Rough figures, taken from calculations and perturbed at random.

Within approximate HSE06, the association energy for neutral defects (positive means attraction) for Mg replacing Zn neighboring Al replacing Ga in IGZO (P2/m, an ordered alloy) comes to about -0.2 eV.
Within approximate PBE0, the E(+1/0) - E_VBM for F on O's site next to interstitial F in bixbyite In2O3 (Ia-3) comes to about 0.81 eV.
Using approximate r²SCAN, we find that the metastable E(-1/-2) - E_VBM for Sc replacing Zr neighboring Al replacing Zr in baddeleyite (zirconia) is about 0.28 eV.
Q: What is the approximate HSE06 + SOC conduction band offset (second layer relative to the first layer) for the interface of AlSb with Al0.5Ga0.5Sb, (001) orientation, at the in-plane lattice constant of InAs? A: 0.05 eV.
For a system consisting of crystalline NbAlC2 deposited on HfO2, with 2 O/nm² at the interface (remark: a learned potential made the glass), the approximate r²SCAN unrelaxed interfacial separation energy per unit area is 3.70 J m-2.
For Zn replacing Ga neighboring Be replacing Ga in zinc-blende gallium arsenide, the association energy for (Be_Ga–Zn_Ga) (q = -2) from Be_Ga (q = -1) + Zn_Ga (q = -1) (positive means attraction) at the approximate r²SCAN level of theory is about -0.3 eV.
The table lists the approximate r²SCAN strongest segregation energy for a solid solution of thallium in tantalum at a temperature of 750 K as -0.38 eV.
Approximate HSE06 puts the association energy for neutral defects (positive means attraction) for a native O interstitial neighboring a native O interstitial in m-hafnium oxide (remark: O_i–O_i(0) is lower with its parts further apart) at about -0.4 eV.
If you need the valence band offset (first layer relative to the second layer) for the interface of MgS0.5625Te0.4375 with Hg0.5625Mg0.4375S, (001) orientation, at the in-plane lattice constant of InP, approximate HSE06 + SOC gives about 0.81 eV.
